Learned estimates of DFT results for known or invented materials (not calculations)

Formula & Space group & Functional & εs \\
\hline
Al2 Ga1 N6 Sc3 & F222, #22 & ML-r2SCAN meta-GGA & 20.6 \\
Co2 O7 Rb6 & P21/c, #14 & ML-r²SCAN+U and HSE06 & 9.0 \\
F15 Hf2 Lu1 Mg2 & R3c, #161 & ML-PBE0 & 6.31 \\
BiF3 & Pnma & ML-r2SCAN meta-GGA & 44.9 \\
Fe1 Nd3 O6 & Cmc21, #36 & ML-r²SCAN, with HSE06's ε∞ & 14.6 \\
BiVO4 & Imma & ML-r²SCAN+U, with HSE06's ε∞ & 49.1 \\
LaBi6SbS12 & P4/mbm & ML-r²SCAN and r²SCAN+rVV10 & 88 \\
Hf1 O4 Zr1 & P21/c, #14 & ML-r2SCAN meta-GGA & 30.9 \\